ThCu2Br4Cl4 in P-4m2 was studied in ML-r2SCAN+rVV10, where its m<sub>h</sub> equals 3.12 m_e.

Within ML-r2SCAN+rVV10, Ge<sub>26</sub>H<sub>28</sub>As<sub>4</sub>O<sub>10</sub> in P-1 is found to have a m<sub>h</sub> of 1.75 m_e.

Within ML-DFT (r2SCAN), Tl<sub>3</sub>PdF<sub>6</sub> in Fm-3m is found to have a m<sub>h</sub> of 1.31 m_e.

Within ML-r2SCAN+rVV10, Rb<sub>2</sub>AmS<sub>6</sub> in P4<sub>2</sub>/nmc is found to have a m<sub>h</sub> of 1.98 m_e.

K<sub>3</sub>La<sub>2</sub>ScSe<sub>6</sub> in R3 was studied in ML-r2SCAN+rVV10, where its m<sub>h</sub> equals 1.30 m_e.

LaAgW<sub>2</sub>Se<sub>8</sub> in R-3 was studied in ML-DFT (r2SCAN), where its m<sub>h</sub> equals 1.34 m_e.

Within ML-r2SCAN+U, Cs<sub>4</sub>Mn<sub>3</sub>F<sub>14</sub> in P42<sub>1</sub>2 is found to have a m<sub>h</sub> of 13.9 m_e.

Tl<sub>2</sub>MnICl<sub>3</sub> in Immm was studied in ML-r2SCAN+U+rVV10, where its m<sub>h</sub> equals 1.28 m_e.

Rb<sub>3</sub>K<sub>2</sub>TlBr<sub>6</sub> in C2/m was studied in ML-r2SCAN+rVV10, where its m<sub>h</sub> equals 5.1 m_e.

Within ML-DFT (r2SCAN), CaVO<sub>2</sub>(AsO<sub>4</sub>) in P2<sub>1</sub>/c is found to have a m<sub>h</sub> of 6.4 m_e.

Within ML-DFT (r2SCAN), Ba<sub>2</sub>MgMoN<sub>4</sub> in Pmmn is found to have a m<sub>h</sub> of 1.53 m_e.

Within ML-DFT (r2SCAN), LiGa<sub>3</sub>As<sub>2</sub>S<sub>2</sub> in P-4m2 is found to have a m<sub>h</sub> of 0.53 m_e.